Predictions of a model fitted to DFT for known or invented materials (not calculations):

* RbMg$_3$Al$_8$ (P3m1): ML-r2SCAN formation energy from the elements 0.02 eV per atom